Surrogate-model predictions

| Compound | Method | Remark | Result |
|---|---|---|---|
| Sn(100) on a Ta2B(101) (CuAl2 type) substrate | surrogate r2SCAN+rVV10 | this method has passed no lab check, and failed one on pairs that react | ideal work of separation (W_sep) 2.96 J m-2 |
| P4/mmm CuAu(101)/Fm-3m Th(111) | surrogate r2SCAN+rVV10 | - | separation work 3.02 J m-2 |
| Fm-3m AcH2(110)/Pnma Ru2Si(010) | surrogate r2SCAN+rVV10 | - | separation work 1.88 J m-2 |
| Fm-3m Au(100) on Pm-3m ThTe(110) | surrogate r2SCAN+rVV10 | - | separation work 2.36 J m-2 |
| Pm-3m Pd3Sn(111) on R-3m Cs2O(0001) | surrogate r2SCAN+rVV10 | this method failed a lab check: work of separation | separation work 0.66 J m-2 |
| Fm-3m NbC(100)/Fm-3m Co2FeAl(110) | surrogate r2SCAN+rVV10 | - | separation work 2.84 J m-2 |
| Cu3Au(111) on a Ti-terminated Ti3SiC2(0001) (312 MAX type) substrate | surrogate r2SCAN+rVV10 | this method has passed no lab check, and failed one on pairs that react | ideal work of separation (W_sep) 4.05 J m-2 |
| In(101) on a TiAl-terminated Ti3AlC(001) (antiperovskite type) substrate | surrogate r2SCAN+rVV10 | this method has passed no lab check, and failed one on pairs that react | ideal work of separation (W_sep) 2.04 J m-2 |
| P6_3/mmc Mo2GaC(0001)/I4/mcm Cr5B3(112) | surrogate r2SCAN+rVV10 | - | separation work 5.6 J m-2 |
| Im-3m V(110)/I4/m Ti5Te4(100) | surrogate r2SCAN+rVV10 | - | separation work 1.6 J m-2 |
| AgMg(110) on an YSi(111) (CrB type) substrate | surrogate r2SCAN+rVV10 | this method has passed no lab check, and failed one on pairs that react | ideal work of separation (W_sep) 1.63 J m-2 |
| Pm-3m ZrRu(100) on I-43d Cu15Si4(100) | surrogate r2SCAN+rVV10 | - | separation work 4.07 J m-2 |
| Fm-3m Co(100)/Fd-3m TiW(110) [bcc (110)] | surrogate r2SCAN+rVV10 | - | separation work 5.67 J m-2 |
| Pnma ZrGe(110)/R-3 TiNb3O6(10-11) | surrogate r2SCAN+rVV10 | this method failed a lab check: work of separation | separation work 1.43 J m-2 |
| Fd-3m YPt2(110)/Pm-3m LuMg(100) | surrogate r2SCAN+rVV10 | - | separation work 4.22 J m-2 |
| Cmcm LaRh(010) on Pnma LaScO3(001) | surrogate r2SCAN+rVV10 | this method failed a lab check: work of separation | separation work 1.08 J m-2 |
| I4/mcm Ta2B(001) on I4/mcm W2B(001) | surrogate r2SCAN+rVV10 | - | separation work 7.78 J m-2 |
| Pcca BiGaO3(100)/P4_2/nmc ZrO2(001) | surrogate r2SCAN+rVV10 | - | separation work 1.75 J m-2 |
| I-4 ZnAl2Te4(100)/I-42m Cu2CdSiTe4(001) | surrogate r2SCAN+rVV10 | - | separation work 0.31 J m-2 |
| Pm-3m TiIr3(110)/Cmcm Sr2Ta2O7(010) | surrogate r2SCAN+rVV10 | this method failed a lab check: work of separation | separation work 1.62 J m-2 |
| I4/mcm Hf2Si(211)/Fm-3m MgO(100) | surrogate r2SCAN+rVV10 | this method failed a lab check: work of separation | separation work 1.12 J m-2 |
| P63/mmc Ti2AlC(0001) on Pmc21 InGaN2(100) [wurtzite (11-20)] | surrogate r2SCAN+rVV10 | this method failed a lab check: work of separation | separation work 4.19 J m-2 |
| Fm-3m Co2MnSi(211)/P-1 In4Sn3O12(001) | surrogate r2SCAN+rVV10 | this method failed a lab check: work of separation | separation work 2.26 J m-2 |
| I4/mmm TiH2(101)/P6/mmm MgB2(10-11) | surrogate r2SCAN+rVV10 | - | separation work 2.27 J m-2 |